Machine-learning estimates, not calculations

1. film of Sc2Se3 (001) on CaF2 (110): ML-predicted r2SCAN+rVV10 work of interfacial separation 0.83 J/m^2
2. film of AlB2 (0001) on RuAl (110): ML-predicted r2SCAN+rVV10 work of interfacial separation 4.51 J/m^2
3. film of Ti2AlC (0001) on GdNbO4 (110): ML-predicted r2SCAN+rVV10 (remark: this method failed a lab check: work of separation) work of interfacial separation 2.29 J/m^2
4. film of Ni3Si (111) on InP (100): ML-predicted r2SCAN+rVV10 (remark: this method failed a lab check: work of separation) work of interfacial separation 2.63 J/m^2
5. film of Ta6S (10-1) on CsAuCl3 (112): ML-predicted r2SCAN+rVV10 (remark: this method failed a lab check: work of separation) work of interfacial separation 2.4 J/m^2
6. P63/mmc Mg(10-10) on Pnma MoO3(100): ML-predicted r2SCAN+rVV10 (remark: this method failed a lab check: work of separation) work of interfacial separation 3.2 J/m^2
7. Fd-3m ZrMo2(100) on P-62m TaN(10-11): ML-predicted r2SCAN+rVV10 work of interfacial separation 4.25 J/m^2
8. film of Cr (110) on TaNi2 (112): ML-predicted r2SCAN+rVV10 work of interfacial separation 4.46 J/m^2
9. film of AlB2-type YSi2 (10-10) on BaNb4O6 (100): ML-predicted r2SCAN+rVV10 work of interfacial separation 3.15 J/m^2
10. film of Mo3B2 (201) on Hf3Ge2 (110): ML-predicted r2SCAN+rVV10 work of interfacial separation 4.35 J/m^2
11. P2/c InTaO4(010) on P4/nmm Ba2OTe(001): ML-predicted r2SCAN+rVV10 work of interfacial separation 1.24 J/m^2
12. film of CoGa (110) on NbAu2 (10-11): ML-predicted r2SCAN+rVV10 work of interfacial separation 3.19 J/m^2
13. P-31m Ta2N(11-2-1) on Fm-3m Ni(110): ML-predicted r2SCAN+rVV10 work of interfacial separation 4.19 J/m^2
14. film of KNbO3 (010) on BeTe (110): ML-predicted r2SCAN+rVV10 work of interfacial separation 1.33 J/m^2
15. Fm-3m YP(100) on P4/mmm CuAu(101): ML-predicted r2SCAN+rVV10 work of interfacial separation 1.6 J/m^2
16. film of SrMg2N2 (0001) on CuAlS2 (101): ML-predicted r2SCAN+rVV10 work of interfacial separation 1.22 J/m^2